| Formula | Symmetry | Functional | Compression modulus [GPa] |
|---|---|---|---|
| GaGe14Sb | F-43m | ML-r2SCAN | 66 |